Surrogate-model predictions

Calculations on Pbcn FeAl3Si2(001) on Fm-3m ScS(100) with surrogate r2SCAN+rVV10 yield a work of separation (WoS) of 1.4 J/m².
Calculations on Cmcm FeAl6(001) on P6/mmm MgB2(10-10) with surrogate r2SCAN+rVV10 yield a work of separation (WoS) of 3.4 J/m².
Calculations on P63/mmc Mg(0001) on R-3m Ti8C5(0001) with surrogate r2SCAN+rVV10 yield a work of separation (WoS) of 3.1 J/m².
With surrogate r2SCAN+rVV10, we obtain for Pnma ZrGe(010) on P-3m1 SrMg2As2(10-11) (remark: this method failed a lab check: work of separation) a work of separation (WoS) of 1.5 J/m².
With surrogate r2SCAN+rVV10, we obtain for the gold(001)/N-terminated ditantalum nitride (112̄1) (ε-Fe2N structure) interface (remark: this method has passed no lab check, and failed one on pairs that react) an interfacial cleavage energy of 1.7 J/m².
With surrogate r2SCAN+rVV10, we obtain for HoRh(110)/antimony(0001) a work of separation (WoS) of 1.7 J/m².
Calculations on the antimony(0001)/V-terminated trivanadium silicide (001) (A15 structure) interface with surrogate r2SCAN+rVV10 (remark: this method has passed no lab check, and failed one on pairs that react) yield an interfacial cleavage energy of 2.2 J/m².
With surrogate r2SCAN+rVV10, we obtain for Pnma YCuS2(001) on Cccm SrGa2Te4(110) a work of separation (WoS) of 0.5 J/m².
Calculations on Im-3m Fe(110) on R3m NiS(02-21) with surrogate r2SCAN+rVV10 yield a work of separation (WoS) of 2.9 J/m².
Calculations on indium monotelluride (110)/niobium diselenide (0001) with surrogate r2SCAN+rVV10 yield a work of separation (WoS) of 0.5 J/m².
Calculations on P63/mmc Mg(10-11) on Pnma PtSi(100) with surrogate r2SCAN+rVV10 yield a work of separation (WoS) of 2.5 J/m².
With surrogate r2SCAN+rVV10, we obtain for Gd₂BiO₂(001)/NaHoS₂(101̄4) (remark: this method failed a lab check: work of separation) a work of separation (WoS) of 1.6 J/m².